Formula, Space group, System, Functional, Remark, Result
tetragonal AlAuTiO5, P4212, -, ML-r2SCAN meta-GGA, -, E_f -2.2 eV atom⁻¹
Fm-3m potassium fluoride (100)/Pnma dicalcium germanide (100) interface, -, -, ML-r²SCAN+rVV10 with HSE06 band edges, -, VBM of KF relative to Ca2Ge -7.1 eV
Cu2CoO2(BO3) ludwigite, -, -, ML-r²SCAN+U, -, hole effective mass 5 m0
"a-HfO2–GeO2–SiO2 (83 mol% HfO2, 9 mol% GeO2, 8 mol% SiO2)", -, -, ML-r²SCAN+rVV10, a learned potential made the glass, density ρ 8.5 g/cm3
triclinic C24H20BrNO3, P1, -, ML-r²SCAN+rVV10, -, hole effective mass 12 m0
YPd2Al, Fm-3m, (110) surface, ML-RPBE, -, CH3 adsorption energy (RPBE) 0.8 eV
orthorhombic YTeF (041) surface, Cmcm, from the bulk band edges, ML-r2SCAN meta-GGA, -, ionization potential (IP) 5.3 eV
monoclinic Sr3MgBr6Cl2, C2/m, -, ML-r²SCAN+rVV10, -, hole effective mass 2.6 m0
a-Ta0.6Si0.4O2.3 gate dielectric on gallium nitride, -, -, ML-r²SCAN with hybrid band edges, a learned potential made the glass; this method failed a lab check, conduction band offset (Ta0.6Si0.4O2.3 minus GaN) 1.7 eV
monoclinic La3MoO6Cl3 (100) surface, C2/c, -, ML-r2SCAN meta-GGA, -, ionization potential (IP) 7.3 eV
Ga2SeS2, Immm, temperature: 300, ML-r²SCAN+rVV10, -, mean κ_lat at 300 K with no phonon–isotope scattering (r2SCAN phonon BTE) 7 W/m-K
orthorhombic Sr2Pd3In2, Cmcm, -, ML-r2SCAN meta-GGA, -, estimated band-gap energy 0.0 eV